wolframite NiWO$_{4}$(010) on cubic SiC$_{2}$N$_{4}$(100), fit 4 was studied in ML-r2SCAN+rVV10 (remark: this method failed a lab check), where its work per unit area to separate the interface into two free surfaces equals 0.88 J/m².

Within ML-r2SCAN+rVV10, cubic SrTiO$_{3}$(100) on cubic K$_{2}$PdCl$_{6}$(100) (remark: this method failed a lab check) is found to have a work per unit area to separate the interface into two free surfaces of 0.38 J/m².

tetragonal ZnSnP$_{2}$(100) on cubic CrN(100), fit 2 was studied in ML-r2SCAN+rVV10 (remark: this method failed a lab check), where its work per unit area to separate the interface into two free surfaces equals 0.88 J/m².

Within ML-r2SCAN+rVV10, monoclinic Ti$_{8}$Se$_{3}$(001) on rhombohedral Sb(0001) (remark: this method failed a lab check) is found to have a work per unit area to separate the interface into two free surfaces of 1.71 J/m².

Pnma SrSnO3(010) on Fm-3m TiN(100) was studied in ML-r2SCAN+rVV10 (remark: this method failed a lab check), where its work per unit area to separate the interface into two free surfaces equals 2.97 J/m².

Within ML-r2SCAN+rVV10, rhombohedral RbLuO$_{2}$(10$\bar{1}$4) on tetragonal MgF$_{2}$(110) (remark: this method failed a lab check) is found to have a work per unit area to separate the interface into two free surfaces of 0.73 J/m².

Within ML-r2SCAN+rVV10, Fm-3m CaF2(111) on P-62m Pd2Ge(11-21) (remark: this method failed a lab check) is found to have a work per unit area to separate the interface into two free surfaces of 0.53 J/m².

Within ML-r2SCAN+rVV10, Fm-3m BaTe(100) on F-43m BAs(110) (remark: this method failed a lab check) is found to have a work per unit area to separate the interface into two free surfaces of 0.39 J/m².

orthorhombic AlGaN$_{2}$(110) [wurtzite (10-10)] on β-BaO$_{2}$H$_{2}$(10$\bar{1}$) was studied in ML-r2SCAN+rVV10 (remark: this method failed a lab check), where its work per unit area to separate the interface into two free surfaces equals 1.68 J/m².

Within ML-r2SCAN+rVV10, tetragonal BaSrTi$_{2}$O$_{6}$(110) [perovskite (100)] on cubic AlP(110) (remark: this method failed a lab check) is found to have a work per unit area to separate the interface into two free surfaces of 1.18 J/m².

Within ML-r2SCAN+rVV10, Fddd RuGa2(010) on I-42m Zr3GeO8(101) (remark: this method failed a lab check) is found to have a work per unit area to separate the interface into two free surfaces of 1.50 J/m².

Within ML-r2SCAN+rVV10, F-43m VFeSb(110) on Fm-3m PbSe(111) (remark: this method failed a lab check) is found to have a work per unit area to separate the interface into two free surfaces of 1.32 J/m².